formula, space group, case, functional, remark, result
NiAl (110)/NaTaO3 (120) stack, -, -, ML-r2SCAN+rVV10, this method failed a lab check, work of separation 0.80 J m⁻²
SrMg2N2 (0001) covered by MgB7 (010), -, -, ML-r2SCAN+rVV10 with HSE06 band edges, -, hole barrier from the film into the substrate 0.59 eV
melt-quenched amorphous Si0.76La0.24O1.59N0.2, -, -, ML-DFT (r2SCAN), a learned potential made the glass, energy of formation -2.88 eV atom⁻¹
OsO2 contact to InAlP2 (001), -, -, ML-DFT (r2SCAN), -, interfacial energy γ -3.28 J m⁻²
Mn2Zn5, C2/c, "neutral Zn vacancy, Zn-rich", ML-DFT (r2SCAN), -, defect formation enthalpy ΔH_f 0.77 eV
Cd4BeSe5, I-4, Li substitutional on Be (LiBe), ML-r2SCAN+rVV10 with HSE06 band edges, further charges may be stable, (0/−1) defect level above the top of the valence band 0.15 eV
RuSb contact to GaAs (100), -, -, ML-r2SCAN with HSE06 band edges, this method failed a lab check, Schottky barrier Φ_n 0.78 eV
a-Nb0.8Y0.2O2.3–GaN interface, -, -, ML-r2SCAN with hybrid band edges, a learned potential made the glass; this method failed a lab check, "conduction band offset (CBO, the insulator minus the semiconductor) 0.94 eV"